Rough figures, taken from calculations and perturbed at random

monoclinic HfO2 (space group P21/c), Ca on Hf's site next to F on O's site by approximate DFT-HSE06 => binding energy Eb (Ca_Hf[2−] + F_O[+] ⇌ (Ca_Hf–F_O)[−], positive if bound) 0.99 eV
α-Al2O3 (space group R-3c), Zn on Al's site next to a vacancy of O by approximate DFT-HSE06 => binding energy Eb (Zn_Al[−] + V_O[2+] ⇌ (Zn_Al–V_O)[+], positive if bound) 1.64 eV